Estimates, from a fitted model

Columns: ML-estimated volume per atom [Å³]; ML-estimated highest phonon frequency [cm⁻¹]
NaZr2MgF11 (sodium zirconium magnesium fluoride): 14.0 670
P4/mbm Sm2Pd2Sn: 22 170
Y0.01Tb0.99PdCd intermetallic: 22 180
Sr2InSbTe5: 34 180
NaFe2Sb2 (sodium iron antimonide): 21 250
BaNd0.18TiFeBi0.82O6: 13.0 750
Ba2Ag0.06Na0.94Cu3O6: 14.4 620
BGeTe: 22 870